Estimates, from a fitted model

Per our discussion, FeC4N6 [Pnnm] has an ML-estimated highest zone-center phonon frequency of 2278 cm⁻¹.